# Neural-network predictions for real and hypothetical materials (not simulated directly)

Ca4Ni2As3 (calcium nickel arsenide) (space group Amm2, orthorhombic) | ML-r²SCAN | Drude plasma energy (maximum over directions): 3.23 eV
Ho-Mn-Co compound HoMn14Co7 (space group P-3m1, trigonal) | ML-r²SCAN | Drude plasma energy (maximum over directions): 1.89 eV
Y4IrZn3 (space group P4/mmm) | ML-r²SCAN | Drude plasma energy (maximum over directions): 4.32 eV
Ni-Cu-Ga compound Ni4CuGa3 (space group P4/mmm, tetragonal) | ML-r²SCAN | Drude plasma energy (maximum over directions): 6.21 eV
Ba-Sc-Au compound BaSc3Au4 (space group R-3m, rhombohedral) | ML-r²SCAN | Drude plasma energy (maximum over directions): 3.98 eV
Rb5CaAs2 (rubidium calcium arsenide) (space group P6_3/mmc, hexagonal) | ML-r2SCAN+rVV10 | Drude plasma energy (maximum over directions): 1.29 eV
La-Mg-Ag compound LaMg5Ag (space group Cmcm, orthorhombic) | ML-r²SCAN | Drude plasma energy (maximum over directions): 3.83 eV
Zn-Ga-Bi compound Zn2GaBi (space group Pmmn, orthorhombic) | ML-r²SCAN | Drude plasma energy (maximum over directions): 7.50 eV
PrGa2NiPdPt5 (space group R3m) | ML-r²SCAN | Drude plasma energy (maximum over directions): 3.93 eV
Mo-Mn-Ni compound Mo2Mn3Ni (space group P6_3/mmc, hexagonal) | ML-r²SCAN | Drude plasma energy (maximum over directions): 2.15 eV
Y6Pt2S (yttrium platinum sulfide) (space group P2_1/c, monoclinic) | ML-r²SCAN | Drude plasma energy (maximum over directions): 1.78 eV
Ca-Au-In compound Ca2Au3In4 (space group Pnma, orthorhombic) | ML-r²SCAN | Drude plasma energy (maximum over directions): 4.38 eV